ML-r²SCAN predicts that V and C on each other's sites in TaV$_3$C in Pnma (charge: 0) has an energy to exchange two nearby atoms of 4.9 eV.
ML-r²SCAN gives a dilute Zn solute in copper in P6$_3$/mmc a heat of solution from its element of -0.2 eV.
ML-r2SCAN+rVV10 gives RbKGeS$_3$ in C2/m (T/K = 300) an isotopically pure lattice thermal conductivity of 0.7 W/(m K).
ML-HSE06 gives Y$_3$In$_3$HfTe$_8$ in R$\bar{3}$m a predicted band gap of 0.0 eV.
ML-r2SCAN, quasi-harmonic to first order gives VFeAs2 (vanadium iron arsenide) in Pmc21, orthorhombic a mean linear thermal expansion at 300 K by r2SCAN of 12 10⁻⁶/K.
ML-HSE06+D3 gives C8H16CuN8Ni in P-1 a predicted band gap of 3.8 eV.
ML-r2SCAN+rVV10 with HSE06 band edges gives the Zn(0001)–ilmenite-type MgTiO$_3$(10$\bar{1}$4) interface an electron barrier of 0.9 eV.
ML-HSE06 with spin–orbit coupling predicts that the In$_{0.4375}$Ga$_{0.5625}$Sb/In$_{0.5}$Al$_{0.5}$P interface on a (001) InP substrate (remark: this method failed a lab check) has a hole barrier from the first layer into the second of 1.5 eV.
ML-r2SCAN with HSE06 band edges predicts that a ScPd contact to GaAs(110) (remark: this method failed a lab check) has an electron barrier of 0.4 eV.
ML-r²SCAN predicts that Ti4Sc2O in C2/m has a shear modulus of 61 GPa.
ML-r²SCAN gives Ba$_2$Ag$_2$Pt$_5$ in I4/mmm a predicted band gap of 0.0 eV.
ML-r2SCAN+rVV10 predicts that the NiBr$_2$ bilayer (remark: this method failed a lab check) has a work of separation of 0.22 J/m².
ML-r2SCAN+rVV10 gives amorphous tantalum boron oxide (Ta$_{0.68}$B$_{0.32}$O$_{2.18}$) (remark: a learned potential made the glass) a density of 6.1 g/cm³.
ML-r²SCAN gives Ba$_4$V$_2$O$_9$ in P$\bar{1}$ (remark: without LO-TO splitting) a highest zone-center phonon of 877 cm-1.
ML-r2SCAN+rVV10 gives monolayer WSSe (S side down) on Ag(110) a unrelaxed work of separation of 0.7 J/m².
ML-r2SCAN+U gives the (11$\bar{2}$0) surface plane of K$_6$OS$_2$ in P$\bar{6}$2m a surface energy of 0.3 J/m2.
ML-r2SCAN+rVV10 with HSE06 band edges gives Rh(001) on ZrSiO4(100) (zircon structure) an electron barrier of 2.5 eV.
ML-r2SCAN+U+rVV10 gives In$_2$TiF$_6$ in P$\bar{3}$m1 a shear modulus of 11 GPa.
ML-r2SCAN+rVV10 with HSE06 band edges predicts that the Be(0001)–SiO$_2$(101) (α-cristobalite type) interface has an electron barrier of 4.5 eV.
ML-PBEsol predicts that NaV$_3$S$_6$ in P$\bar{1}$ has a formation energy of -1.0 eV/atom.
ML-r2SCAN with hybrid band edges gives the interface between amorphous CaO and Ge (remark: a learned potential made the glass; this method failed a lab check) an electron barrier of 2.0 eV.
ML-r²SCAN predicts that the (331) BaLi5YMn3CoO13 surface in Fm-3m, cubic (from the bulk band edges) has an ionization potential of 5.2 eV.
ML-r2SCAN+rVV10 predicts that P4/nmm SrTiN2(001) on Pbca PdSe2(001) (remark: this method failed a lab check) has a work of separation of 0.7 J/m².
ML-r2SCAN+rVV10 predicts that FrTl$_2$NbS$_4$ in I$\bar{4}$2m has a formation energy of -1.0 eV/atom.